formula  symmetry  theory  predicted bandgap [eV]
Cs4In2O12SnTa2  #164  ML-r2SCAN meta-GGA  3.53
aluminium molybdate  #148  ML-r²SCAN+rVV10  4.14